Within ML-r2SCAN with HSE06's shift, amorphous Ca0.79La0.21O0.85N0.17 (remark: a learned potential made the glass; this method failed a lab check) is found to have an estimated Tauc-plot optical bandgap of 2.94 eV.
Within ML-r2SCAN with HSE06's shift, amorphous ZrO2–BaO–B2O3 (42.1 mol% ZrO2, 40.9 mol% BaO, 17 mol% B2O3) (remark: a learned potential made the glass; this method failed a lab check) is found to have an estimated Tauc-plot optical bandgap of 5.40 eV.
Within ML-r2SCAN with HSE06's shift, amorphous Hf67Si17Sc16 oxide (remark: a learned potential made the glass; this method failed a lab check) is found to have an estimated Tauc-plot optical bandgap of 5.63 eV.
amorphous In7Sn3Ge13Se77 (at.%) was studied in ML-r2SCAN with HSE06's shift (remark: a learned potential made the glass; this method failed a lab check), where its estimated Tauc-plot optical bandgap equals 1.49 eV.
Within ML-r2SCAN with HSE06's shift, amorphous Sb47Te26Se27 (at.%) (remark: a learned potential made the glass; this method failed a lab check) is found to have an estimated Tauc-plot optical bandgap of 0.74 eV.
Within ML-r2SCAN with HSE06's shift, amorphous Ta54Mg23Ni12Te11 oxide (remark: a learned potential made the glass; this method failed a lab check) is found to have an estimated Tauc-plot optical bandgap of 4.49 eV.
Within ML-r2SCAN with HSE06's shift, amorphous B2O3–MgO–ZrO2 (68.1 mol% B2O3, 26.9 mol% MgO, 5 mol% ZrO2) (remark: a learned potential made the glass; this method failed a lab check) is found to have an estimated Tauc-plot optical bandgap of 6.44 eV.
Within ML-r2SCAN with HSE06's shift, amorphous Pd69Zr17Nb14 oxide (remark: a learned potential made the glass; this method failed a lab check) is found to have an estimated Tauc-plot optical bandgap of 3.40 eV.
Within ML-r2SCAN with HSE06's shift, amorphous ZrO2–Ta2O5–Al2O3 (58.2 mol% ZrO2, 27 mol% Ta2O5, 14.9 mol% Al2O3) (remark: a learned potential made the glass; this method failed a lab check) is found to have an estimated Tauc-plot optical bandgap of 4.90 eV.
Within ML-r2SCAN with HSE06's shift, amorphous Ni49La40Hf11 oxide (remark: a learned potential made the glass; this method failed a lab check) is found to have an estimated Tauc-plot optical bandgap of 4.28 eV.
Within ML-r2SCAN with HSE06's shift, amorphous TeO2–GeO2–Ta2O5 (66.3 mol% TeO2, 31.6 mol% GeO2, 2 mol% Ta2O5) (remark: a learned potential made the glass; this method failed a lab check) is found to have an estimated Tauc-plot optical bandgap of 3.80 eV.
amorphous Ge29Si28Al43 was studied in ML-r2SCAN with HSE06's shift (remark: a learned potential made the glass; this method failed a lab check), where its estimated Tauc-plot optical bandgap equals 1.36 eV.
Within ML-r2SCAN with HSE06's shift, amorphous La11Se89 (remark: a learned potential made the glass; this method failed a lab check) is found to have an estimated Tauc-plot optical bandgap of 1.46 eV.
amorphous Ge31As17Se52 was studied in ML-r2SCAN with HSE06's shift (remark: a learned potential made the glass; this method failed a lab check), where its estimated Tauc-plot optical bandgap equals 1.26 eV.
amorphous Si0.91Sr0.09O1.25N0.44 was studied in ML-r2SCAN with HSE06's shift (remark: a learned potential made the glass; this method failed a lab check), where its estimated Tauc-plot optical bandgap equals 5.53 eV.
amorphous Ge92Si8 (at.%) was studied in ML-r2SCAN with HSE06's shift (remark: a learned potential made the glass; this method failed a lab check), where its estimated Tauc-plot optical bandgap equals 0.55 eV.
Within ML-r2SCAN with HSE06's shift, amorphous Nb2O5–TiO2–GeO2 (22.7 mol% Nb2O5, 40.5 mol% TiO2, 36.8 mol% GeO2) (remark: a learned potential made the glass; this method failed a lab check) is found to have an estimated Tauc-plot optical bandgap of 4.30 eV.
amorphous Ta75C25 oxide was studied in ML-r2SCAN with HSE06's shift (remark: a learned potential made the glass; this method failed a lab check), where its estimated Tauc-plot optical bandgap equals 4.69 eV.
amorphous Lu26Sb24Te25S25 was studied in ML-r2SCAN with HSE06's shift (remark: a learned potential made the glass; this method failed a lab check), where its estimated Tauc-plot optical bandgap equals 1.29 eV.
amorphous Hf22Te21Se57 (at.%) was studied in ML-r2SCAN with HSE06's shift (remark: a learned potential made the glass; this method failed a lab check), where its estimated Tauc-plot optical bandgap equals 1.39 eV.
Within ML-r2SCAN with HSE06's shift, amorphous Hf0.92La0.08O0.8N0.77 (remark: a learned potential made the glass; this method failed a lab check) is found to have an estimated Tauc-plot optical bandgap of 3.23 eV.
Within ML-r2SCAN with HSE06's shift, amorphous Ge34Te38Se28 (remark: a learned potential made the glass; this method failed a lab check) is found to have an estimated Tauc-plot optical bandgap of 0.76 eV.
Within ML-r2SCAN with HSE06's shift, amorphous Au58Ge26Si10B6 oxide (remark: a learned potential made the glass; this method failed a lab check) is found to have an estimated Tauc-plot optical bandgap of 3.38 eV.
amorphous Hf61Si22Cu17 oxide was studied in ML-r2SCAN with HSE06's shift (remark: a learned potential made the glass; this method failed a lab check), where its estimated Tauc-plot optical bandgap equals 4.68 eV.